Output of a DFT surrogate (not first-principles results):

Compound & Space group & Theory & Result \\
\hline
YbFe4AgF16 & C2/m, No. 12 & ML-r2SCAN+U shifted to the HSE06 gap & ideal solar cell efficiency for a 0.5 μm thick absorber with direct absorption only 3 % \\
Ni3PdO6 & P2/m & ML-DFT (r2SCAN) & E_coh 4.4 eV per atom \\
BaHg12Rh3Au3 & Pmmm, No. 47 & ML-r2SCAN+rVV10 & density of states at the Fermi level 0.39 per eV per atom \\
Fe(GeH3)2C2O4 & C2/c, No. 15 & ML-r2SCAN+U+rVV10 & hydrostatic bulk modulus 17 GPa \\